Neural-network predictions.

ML-r2SCAN predicts that trigonal KNdFe(CN)6 in No. 163 (remark: 4f levels left out) has an estimated volume deformation potential of the minimum direct band gap of -2.34 eV. ML-r2SCAN predicts that tetragonal Li4BeInP3 in No. 129 has an estimated volume deformation potential of the minimum direct band gap of 0.85 eV. ML-r²SCAN+rVV10 predicts that Al3Ag3SnGe2Te12 in P-1 has an estimated volume deformation potential of the minimum direct band gap of 1.31 eV. ML-r²SCAN+rVV10 gives triclinic VP2Se6 in No. 1 an estimated volume deformation potential of the minimum direct band gap of 0.96 eV. ML-r2SCAN gives monoclinic LiAgV2S4F4 in No. 13 an estimated volume deformation potential of the minimum direct band gap of 0.42 eV. ML-r2SCAN gives triclinic Mg7GaV8O16 in No. 2 an estimated volume deformation potential of the minimum direct band gap of -4.06 eV. ML-r2SCAN gives cubic CdSc2S4 in No. 227 an estimated volume deformation potential of the minimum direct band gap of 1.45 eV. ML-r2SCAN predicts that hexagonal silver gallium oxide (AgGaO2) in No. 194 has an estimated volume deformation potential of the minimum direct band gap of -4.60 eV. ML-r²SCAN+U gives tetragonal Zn2CoO4 in No. 91 an estimated volume deformation potential of the minimum direct band gap of 1.39 eV. ML-r²SCAN+rVV10 predicts that CuSb2F8 in C2/m has an estimated volume deformation potential of the minimum direct band gap of 1.10 eV. ML-r²SCAN+U predicts that triclinic Cr2BiV3(PSc4)6 in No. 1 has an estimated volume deformation potential of the minimum direct band gap of 0.56 eV. ML-r2SCAN predicts that orthorhombic NaCdBSe3 in No. 62 has an estimated volume deformation potential of the minimum direct band gap of 0.10 eV. ML-r2SCAN predicts that monoclinic KNaY2Ge2S8 in No. 15 has an estimated volume deformation potential of the minimum direct band gap of 0.87 eV. ML-r2SCAN gives monoclinic AgInP4S6 in No. 7 an estimated volume deformation potential of the minimum direct band gap of 1.35 eV. ML-r²SCAN+rVV10 predicts that tetragonal La3In4SiSe12 in No. 127 has an estimated volume deformation potential of the minimum direct band gap of 0.65 eV.